In place of calculations or measurements, all entries below give a machine-learned model's estimate of what the named method would yield. Some random noise has been added.

The value we adopt for the surrogate HSE06 complex binding energy (positive means attraction) for neutral defects of an oxygen–strontium defect pair (O(Ge)–Sr(Ge)) in zinc-blende SiGe (F-43m, cubic, an ordered alloy) is 3.7 eV.
When a substitutional vanadium atom complexed with the scandium interstitial in silicon-I is treated with surrogate HSE06, the E_bind for neutral pair from neutral constituents (positive means attraction) is 1.9 eV.
Density functional theory with surrogate HSE06 puts the binding energy (neutral pair from neutral constituents, isolated defects minus complex) for the Au-Zr pair (Au$_{Si}$–Zr$_{i}$) in diamond cubic Si at 1.8 eV.
[surrogate HSE06] The binding energy (positive if they attract) (between neutral defects) for the Na_i–Fe_Si pair in diamond cubic Si (Fd-3m) is 1.50 eV.
Q: What is the surrogate HSE06 total cluster binding energy for the SnAlV complex in Si (remark: all defects neutral)? A: about 2.0 eV.
This section concerns a vacancy whose nearest neighbours include three Bi in Ge after capturing a single Mn interstitial, whose interstitial trapping energy (energy before capture minus energy after, neutral charge states throughout) in surrogate HSE06 is 1.4 eV.
Going by surrogate HSE06, the interstitial-to-cluster binding energy for a vacancy whose nearest neighbours include one S in Ge after capturing interstitial F (remark: all defects neutral) should be about 2.0 eV.
The short answer is that the surrogate HSE06 binding energy (positive if they attract) (between neutral defects) for the Al_i–Zn_Si complex in Si-I is 2.41 eV.
Property: binding energy (neutral pair from neutral constituents, energy released on pairing); system: interstitial Cu next to interstitial Sc in diamond cubic Si (Fd-3m); surrogate HSE06 value: 0.6 eV.
System: a defect pair of a substitutional Br dopant and a substitutional N dopant in diamond-cubic Ge; functional: surrogate HSE06; binding energy (positive if they attract) (between neutral defects): 2.2 eV.
The surrogate HSE06 number for the complex binding energy for neutral defects (> 0 is attractive) of Hf on Ge's site next to Y on Ge's site in zinc-blende SiGe (F-43m, an ordered alloy) is about 2.2 eV.
System: the N_i defect held at the vacancy-centred Al3V cluster in diamond cubic Si (Fd-3m); functional: surrogate HSE06; neutral-interstitial binding energy: about 5.1 eV.
